Machine-learning estimates, not calculations

HfO2 (Pca21), Cu on Hf's site next to Ta on Hf's site; ML-HSE (remark: shallow levels aren't counted); (−1/−2) level relative to the valence band maximum: 2.68 eV